Neural-network predictions for materials that may not exist (not simulated directly).

[ML-r2SCAN] MgTl₂F₄ in I4/mmm, (001) facet: IP = 5.98 eV
[ML-r2SCAN] Pu₃PoO₈ in Pm3̄m, (111) facet: IP = 5.49 eV
[ML-r2SCAN] Gd₄La₆O₁₅ in P6₃mc, (101̄0) facet: IP = 4.68 eV
[ML-r2SCAN] ZnTe in P6₃mc, (112̄0) facet: IP = 5.44 eV
[ML-r2SCAN] C₁₇H₁₈O₄ in Cc, (010) facet: IP = 5.28 eV
[ML-r2SCAN+rVV10] P₂Se₃ in Pnma, (112) facet: IP = 5.29 eV
[ML-r2SCAN+rVV10] Ga₂Cd₂S₅ in C2, (112̄) facet: IP = 6.49 eV
[ML-r2SCAN] X1-Sm₂SiO₅, (001) facet (remark: 4f levels left out): IP = 6.09 eV
[ML-r2SCAN] ScVO4 in I41/amd, (100) surface: IP = 7.94 eV
[ML-r2SCAN] PtNa₃K₂O₅ in C2/m, (311̄) facet: IP = 3.32 eV
[ML-r2SCAN+rVV10] Sn₂Rb₂Te₃ in C2/c, (101̄) facet: IP = 3.90 eV
[ML-r2SCAN+rVV10] SnTiO₃ in P4mm, (001) facet: IP = 4.99 eV
[ML-r2SCAN+rVV10] CdMg₂Te₃ in Cmc2₁, (110) facet: IP = 6.07 eV
[ML-r2SCAN] AlZn₂AgS₄ in I4̄2m, (102) facet: IP = 6.12 eV
[ML-r2SCAN] orthorhombic Ta₂ZnO₆, (010) facet: IP = 7.95 eV
[ML-r2SCAN+rVV10] Mg₅Rb₅CsBr₂Cl₁₄ in Cmc2₁, (310) facet: IP = 6.27 eV
[ML-r2SCAN] SnSr₂S₄ in Pnma, (111) facet: IP = 5.08 eV
[ML-r2SCAN+rVV10] Bi₂CdSrK₂ in Pmc2₁, (121) facet: IP = 2.99 eV
[ML-r2SCAN+rVV10] P4S3 in Pnma, (011) surface: IP = 6.37 eV
[ML-r2SCAN+rVV10] Pb(OH)₂·H₂O in Pmc2₁, (010) facet: IP = 5.55 eV
[ML-r2SCAN] In₂AgAsTe₂ in P1, (11̄1) facet: IP = 5.23 eV
[ML-r2SCAN] SnCaSiO4 in P212121, (001) surface: IP = 5.53 eV
[ML-r2SCAN] Pb₂RbIO₆ in P2₁/c, (102̄) facet: IP = 5.02 eV
[ML-r2SCAN] Be₂MgN₂ in P3̄m1, (011̄1) facet: IP = 4.12 eV
[ML-r2SCAN+rVV10] GaAc₂N₃ in C2/c, (201̄) facet: IP = 3.28 eV
[ML-r2SCAN+rVV10] C2H2KN9 in P21/c, (100) surface: IP = 6.01 eV
[ML-r2SCAN+rVV10] KBrOCl₄ in Pnma, (001) facet: IP = 7.12 eV
[ML-r2SCAN+U] MoBeO₄ in P2/c, (010) facet: IP = 7.88 eV
[ML-r2SCAN] TaBiMgSrO₆ in P2₁, (100) facet: IP = 6.11 eV
[ML-r2SCAN] NdOCl in R-3m, (0001) surface (remark: 4f levels left out): IP = 7.83 eV
[ML-r2SCAN] LaBiOSe2 in Pnma, (001) surface: IP = 5.48 eV
[ML-r2SCAN] MgSb₄O₈ in P1̄, (012) facet: IP = 5.79 eV